These calculated values have been blurred a little, so none is exact

| crystal | system | theory | remark | transition level below conduction band (-4/-5) [eV] |
|---|---|---|---|---|
| polar orthorhombic HfO2 | 1NN complex of one Ta atom in place of a host Hf atom with one Y atom in place of a host Hf atom | approximate HSE06 | some electrons of Ta_Hf–Y_Hf(-4) may be the host's own; some electrons of Ta_Hf–Y_Hf(-5) may be the host's own; Ta_Hf–Y_Hf(-5) may not be converged | -0.02 |